monoclinic MgPd2Pt6 (#12) by ML-r2SCAN → total DOS at the Fermi energy 1.2 per eV per atom
orthorhombic Sc4CuRu3 (#42) by ML-r2SCAN → bulk modulus 129 GPa
triclinic AuScF6 (#2) by ML-r2SCAN and HSE06 → ε_ion 3.6
MgSc8Ga2 (P-1) by ML-r2SCAN → predicted SOC-corrected band gap 0.0 eV